Read every value below as a machine-learned estimate of what the stated method would give, not as a calculation or measurement. Some random noise has been added.

The value we adopt for the ML-r2SCAN dopant segregation energy (positive if the dopant prefers the semiconductor interior to every interface site) of the Ag_i defect in the interfacial region of Sr5Ge3 (relaxed from COD 8101451)/Si(110) (remark: an idealized interface) is -2.5 eV.
With ML-r2SCAN, the best-site segregation energy for a single H interstitial at the interface of Mo3Ga on Si(111) (remark: an idealized interface) is -0.68 eV.
ML-r2SCAN best-site segregation energy for Na at an interstitial site placed at the LaOs2 (relaxed from COD 1537874)-on-Si(111) interface (remark: an idealized interface): about -0.9 eV.
In this work, the bulk-to-interface segregation energy for the Ru_i defect placed at the Al-on-Si(111) interface (remark: an idealized interface) at the ML-r2SCAN level is -3.0 eV.
For an extra Ta atom between lattice sites at the plane of contact between Pd (fcc) and Ge(001) (remark: an idealized interface), the interface segregation energy (referenced to the dopant inside the semiconductor, negative if the best interface site attracts it) expected from ML-r2SCAN is -2.7 eV.
ML-r2SCAN | an extra F atom between lattice sites sitting between the Hf2Au film and the Si(110) surface (remark: an idealized interface) | interfacial segregation energy | -1.8 eV
Going by ML-r2SCAN, the best-site segregation energy (interface minus semiconductor interior) for an interface between Er and Si(111) containing Al occupying one Si site (remark: an idealized interface) should be -1.2 eV.
For reference, the ML-r2SCAN interface segregation energy for the Sn_Ge substitutional defect at an interface site in the Ti5Si3/Ge(110) stack (remark: an idealized interface) is -0.49 eV.
As for Bi on the Si sublattice in the interfacial region of CoSi2 (fluorite type)/Si(110) (remark: an idealized interface), the solute segregation energy (energy with the dopant at its preferred interface site less that with it in the semiconductor) with ML-r2SCAN comes out at -0.8 eV.
ML-r2SCAN puts the best-site segregation energy (interface minus semiconductor interior) for Si on a host lattice site at an interface site in the Be (hcp)/Ge(110) stack (remark: an idealized interface) at 0.1 eV.
According to ML-r2SCAN, the dopant segregation energy for an interface between ZrGe2 and Ge(001) containing an interstitial Zr atom (remark: an idealized interface) equals -3.4 eV.
